According to ML-r2SCAN with HSE06 band edges, interstitial F in ZnAu2F8 [P21/c] (remark: further charges may be stable) has a trap level E$_t$ − E$_v$ (−/0) of 2.30 eV. At the ML-hybrid DFT (HSE06) level, a chromium substitutional on titanium in TiCa$_2$O$_4$ [Pnma] (remark: further charges may be stable) shows a trap level E$_t$ − E$_v$ (−/0) of 4.40 eV. At the ML-r2SCAN+rVV10 with HSE06 band edges level, the phosphorus vacancy in Cd$_3$Sr$_6$Si$_3$As$_3$P$_7$ [P2$_1$/c] (remark: further charges may be stable) shows a trap level E$_t$ − E$_v$ (−/0) of 1.22 eV. At the ML-r2SCAN with HSE06 band edges level, a vanadium substitutional on copper in CuYSe$_2$ [C2/m] (remark: further charges may be stable) shows a trap level E$_t$ − E$_v$ (−/0) of 1.76 eV. At the ML-r2SCAN with HSE06 band edges level, the oxygen self-interstitial in Na$_2$Mg$_2$Se$_3$O$_{12}$ [Pbcn] (remark: further charges may be stable) shows a trap level E$_t$ − E$_v$ (−/0) of 3.30 eV. According to ML-hybrid DFT (HSE06), a magnesium substitutional on indium in ordered In$_{0.5}$Al$_{0.5}$N [I-42d] (remark: further charges may be stable) has a trap level E$_t$ − E$_v$ (−/0) of 0.43 eV. At the ML-hybrid DFT (HSE06) level, Li on Mg's site in Mg4CdS5 [I-4m2] (remark: further charges may be stable) shows a trap level E$_t$ − E$_v$ (−/0) of 0.77 eV. According to ML-r2SCAN with HSE06 band edges, a magnesium substitutional on neptunium in NpAuSrSe$_2$S [Cmcm] (remark: further charges may be stable) has a trap level E$_t$ − E$_v$ (−/0) of 0.26 eV.